Learned estimates of DFT results for known or invented materials (not calculations).

* KInBr4 [Pnna]: ML-r2SCAN optical dielectric constant calculated with r2SCAN 3.00
* Mn3TiP6Te2O24 [R3]: ML-HSE06 electronic dielectric constant 3.21
* LiWSbO6 [R3]: ML-r2SCAN optical dielectric constant calculated with r2SCAN 4.73
* CaAs2O6 [P21/c]: ML-r2SCAN electronic dielectric constant 3.44
* SrYFeSnO6 [P21]: ML-HSE06, on the structure from r²SCAN+U electronic dielectric constant 4.30
* SrSc2O4 [Fd-3m]: ML-r2SCAN optical dielectric constant calculated with r2SCAN 3.87
* Ca3Dy2Si3Bi6O21 [P-1]: ML-r2SCAN optical dielectric constant calculated with r2SCAN 4.30
* Tl2GeZrS4 [C2/c]: ML-HSE06 electronic dielectric constant 9.2